Learned estimates of DFT results for real and hypothetical materials.

[an ML model of a dielectric-dependent hybrid with spin–orbit coupling] β-In0.25Ga1.75O3/β-Al0.25In0.25Ga1.5O3 on β-Al0.5In0.5GaO3(010) (remark: this method failed a lab check): valence-band edge of β-In0.25Ga1.75O3 above that of β-Al0.25In0.25Ga1.5O3 = -0.06 eV
[an ML model of a dielectric-dependent hybrid with spin–orbit coupling] Sr0.5Pb0.5Sn0.75Ti0.25O3/AgNbO3 heterojunction (substrate: SrSnO3(001)) (remark: this method failed a lab check): valence-band edge of Sr0.5Pb0.5Sn0.75Ti0.25O3 above that of AgNbO3 = -0.11 eV
[an ML model of a dielectric-dependent hybrid with spin–orbit coupling] SrSnO3/La0.5Bi0.5ScO3 heterojunction (substrate: NdScO3(001)) (remark: this method failed a lab check): valence-band edge of SrSnO3 above that of La0.5Bi0.5ScO3 = -1.46 eV
[an ML model of a dielectric-dependent hybrid with spin–orbit coupling] LaGaO3/LaAl0.5Y0.5O3 on SrTiO3(001) (remark: this method failed a lab check): valence-band edge of LaGaO3 above that of LaAl0.5Y0.5O3 = 0.02 eV
[an ML model of a dielectric-dependent hybrid with spin–orbit coupling] β-Al0.5In0.25Ga1.25O3/β-AlGaO3 heterojunction (substrate: β-Al0.25In0.5Ga1.25O3(−201)) (remark: this method failed a lab check): valence-band edge of β-Al0.5In0.25Ga1.25O3 above that of β-AlGaO3 = 0.25 eV
[an ML model of a dielectric-dependent hybrid with spin–orbit coupling] KNb0.75Sb0.25O3/LaAl0.5Y0.5O3 heterojunction (substrate: KTaO3(001)) (remark: this method failed a lab check): valence-band edge of KNb0.75Sb0.25O3 above that of LaAl0.5Y0.5O3 = -0.10 eV
[an ML model of a dielectric-dependent hybrid with spin–orbit coupling] BaHf0.5Sn0.5O3/Ca0.5Pb0.5HfO3 heterojunction (substrate: SrTiO3(001)) (remark: this method failed a lab check): valence-band edge of BaHf0.5Sn0.5O3 above that of Ca0.5Pb0.5HfO3 = -1.60 eV
[an ML model of a dielectric-dependent hybrid with spin–orbit coupling] LaScO3/Sr0.5Pb0.5HfO3 heterojunction (substrate: LaScO3(001)) (remark: this method failed a lab check): valence-band edge of LaScO3 above that of Sr0.5Pb0.5HfO3 = -0.78 eV
[an ML model of a dielectric-dependent hybrid with spin–orbit coupling] K0.5Na0.5NbO3/BiGaO3 heterojunction (substrate: NdGaO3(001)) (remark: this method failed a lab check): valence-band edge of K0.5Na0.5NbO3 above that of BiGaO3 = -0.95 eV
[an ML model of a dielectric-dependent hybrid with spin–orbit coupling] KTaO3/Ba0.5Pb0.5TiO3 heterojunction (substrate: PbSnO3(001)) (remark: this method failed a lab check): valence-band edge of KTaO3 above that of Ba0.5Pb0.5TiO3 = -0.67 eV
[an ML model of a dielectric-dependent hybrid with spin–orbit coupling] K0.5Ag0.5NbO3/KNbO3 heterojunction (substrate: SrHf0.75Ti0.25O3(001)) (remark: this method failed a lab check): valence-band edge of K0.5Ag0.5NbO3 above that of KNbO3 = 0.16 eV
[an ML model of a dielectric-dependent hybrid with spin–orbit coupling] β-Al0.75In0.25GaO3/β-Al1.25In0.5Ga0.25O3 heterojunction (substrate: β-Al0.25Ga1.75O3(−201)) (remark: this method failed a lab check): valence-band edge of β-Al0.75In0.25GaO3 above that of β-Al1.25In0.5Ga0.25O3 = -0.07 eV